Predictions of a model fitted to DFT

Formula & Symmetry & Case & Method & Remark & Result \\
\hline
AuCu$_{3}$Ge$_{2}$ & P$\bar{3}$m1 & - & ML-r2SCAN meta-GGA & - & formation energy 0.1 eV per atom \\
Ir2Zr & Amm2 & (010) surface & ML-r2SCAN meta-GGA & - & work function 4.4 eV \\
amorphous Ta0.7Y0.3O2.2 on SiGe3 & - & - & ML-r2SCAN with hybrid band edges & a learned potential made the glass; this method failed a lab check & electron barrier 1.6 eV \\
Au$_{3}$Y$_{2}$La & Cmmm & - & ML-r2SCAN meta-GGA & - & shear modulus 27 GPa \\
NiAlMo metallic glass (atomic ratio Ni:Al:Mo = 64:29:7) & - & - & ML-r2SCAN meta-GGA & a learned potential made the glass; the modulus is about 15% above a fully relaxed glass's & Young's modulus 133 GPa \\
Zr$_{12}$NSi$_{3}$ & Pmmm & (013)-oriented surface & ML-r2SCAN meta-GGA & - & adsorption energy of OOH by r2SCAN 1.3 eV \\
CaPoTiO$_{6}$ & P$\bar{3}$1c & temp. 300 K & ML-r2SCAN meta-GGA & - & isotopically pure lattice thermal conductivity 5 W/(m K) \\
Nd4Te2SeS4 & C2/m & - & ML-r2SCAN+rVV10 & - & shear modulus 26 GPa \\
Nb3Te on GaP(110) & - & - & ML-r2SCAN with HSE06 band edges & this method failed a lab check & electron barrier 1.2 eV \\
I41md NbAs(001) on Fm-3m SrSe(100) & - & - & ML-r2SCAN+rVV10 with HSE06 band edges & this method failed a lab check & electron barrier 0.3 eV \\
interface of Sr$_{0.5}$Ca$_{0.5}$Zr$_{0.5}$Ti$_{0.5}$O$_{3}$ with Pb$_{0.5}$Sr$_{0.5}$TiO$_{3}$ grown on CaSnO$_{3}$(001) & - & - & an ML model of a dielectric-dependent hybrid+SOC & this method failed a lab check & hole barrier from the first layer into the second -1.4 eV \\
SbSr on amorphous ZrO2 & - & - & ML-r2SCAN meta-GGA & a learned potential made the glass & unrelaxed work of separation 1.9 J/m² \\
Tb2Ni2Pb & P4/mbm & - & ML-r2SCAN meta-GGA & - & shear modulus 35 GPa \\
In0.25Al0.125Ga0.625As/In0.1875Al0.125Ga0.6875Sb on InP(001) & - & - & ML-HSE06+SOC & this method failed a lab check & electron barrier from the first layer into the second 0.6 eV \\
AlIn$_{4}$Mg$_{3}$Ba$_{2}$ & P$\bar{4}$m2 & - & ML-r2SCAN meta-GGA & - & formation energy -0.4 eV per atom \\
IrNi8 & I4/mmm & (110) surface & ML-r2SCAN meta-GGA & - & surface energy 2.4 J/m² \\
BiAgBr$_{4}$ & P2/c & (100)-oriented surface & ML-r2SCAN+D4 & - & surface energy 0.1 J/m² \\
AuIrTi$_{2}$ & P4/mmm & - & ML-r2SCAN meta-GGA & - & shear modulus 72 GPa \\
MgCaS$_{2}$ & P$\bar{1}$ & - & ML-r2SCAN meta-GGA & - & electronic permittivity 4.7 \\
amorphous Sm$_{0.9}$Zn$_{0.1}$O$_{1.45}$/4H-SiC gate stack & - & - & ML-r2SCAN with hybrid band edges & a learned potential made the glass; this method failed a lab check; 4f levels left out & electron barrier -0.4 eV \\
amorphous Ti$_{0.2}$Si$_{0.8}$O$_{2}$/Ge gate stack & - & - & ML-r2SCAN with hybrid band edges & a learned potential made the glass; this method failed a lab check & electron barrier 2.9 eV \\
Ta$_{3}$Ir in contact with amorphous ZrO$_{2}$ & - & - & ML-r2SCAN meta-GGA & a learned potential made the glass; this method failed a lab check & effective work function 4.0 eV \\
GaPdTa & F$\bar{4}$3m & - & ML-r2SCAN meta-GGA & - & static dielectric constant 29 \\
AuZrGe & Pmma & - & ML-r2SCAN meta-GGA & - & plasma frequency 3.1 eV \\
Cd(SH)Br & R3 & (0001) surface & ML-r2SCAN+rVV10 & - & surface energy 0.2 J/m² \\
largely disordered LuTi in contact with amorphous HfSiO$_{4}$, with 7 O/nm² at the interface & - & - & ML-r2SCAN meta-GGA & a learned potential made the glass & unrelaxed work of separation 2.9 J/m² \\
Au$_{2}$Nb$_{5}$ & I4/mmm & (101)-oriented surface & an ML model of the study of adsorption in HSE06 (starting from r2SCAN's structures) & - & adsorption energy of H by HSE06 -1.0 eV \\
a-AsTeS (atomic ratio As:Te:S = 19:44:37) & - & - & ML-r2SCAN with HSE06's shift & a learned potential made the glass; this method failed a lab check & predicted Tauc gap 0.8 eV \\
a-AsSbSe (atomic ratio As:Sb:Se = 20:54:26) & - & - & ML-r2SCAN with HSE06's shift & a learned potential made the glass; this method failed a lab check & predicted Tauc gap 0.4 eV \\
amorphous Ge16Si25As59 & - & - & an ML model of a learned potential & - & density 4.2 g/cm³ \\
CrOF$_{4}$ & P2$_{1}$/c & - & ML-r2SCAN+rVV10 & - & shear modulus 9 GPa \\
B$_{26}$H$_{26}$Se$_{2}$ & P$\bar{1}$ & - & ML-r2SCAN+rVV10 & - & hole mass 7 m_e \\